| Compound | Space group | System | Theory | Result |
|---|---|---|---|---|
| KIn2Sb2(10-10) surface | P6_3/mmc | - | ML-r2SCAN | specific surface energy 0.3 J/m2 |
| Mg5As3F(10-10) surface | P6_3/mcm | from the bulk band edges | ML-HSE06 | ionisation energy 4.8 eV |
| Mn6H8CdCl2N2 | P2_1/m | neutral Mn vacancy defect, Mn-rich | ML-r2SCAN+rVV10 | formation energy E_f 1.3 eV |
| YScNiAg | F-43m | - | ML-r2SCAN | formation energy -0.3 eV/atom |